Machine-learning estimates, not calculations

According to ML-estimated r2SCAN meta-GGA, Co migration by the vacancy mechanism in SiC [P63mc] (4H, on C's site, paired with a vacancy of C, charge +2) has a migration barrier of 4.78 eV.
At the ML-predicted HSE06 hybrid DFT level, Mn interstitial migration in magnesium oxide MgO (q=+3) shows a migration barrier of 0.96 eV.
At the surrogate HSE06 hybrid DFT level, Cd migration by the vacancy mechanism in InP [F-43m] (zinc-blende, on In's site, paired with a vacancy of In, charge -4) shows a migration barrier of 1.87 eV.
According to estimated r2SCAN meta-GGA, P interstitial migration in cuprite Cu2O (q=-1) has a migration barrier of 0.76 eV.
According to surrogate r2SCAN meta-GGA, C interstitial migration in α-quartz GeO2 (q=0) has a migration barrier of 2.2 eV.
According to ML-estimated r2SCAN meta-GGA, B migration by the vacancy mechanism in Ta [Im-3m] (bcc, on Ta's site, paired with a vacancy of Ta) has a migration barrier of 1.25 eV.
According to surrogate r2SCAN meta-GGA, P interstitial migration in zircon-type HfSiO4 (q=+1) has a migration barrier of 1.11 eV.
According to surrogate r2SCAN meta-GGA, C interstitial migration in bixbyite In2O3 (q=+4) has a migration barrier of 1.66 eV.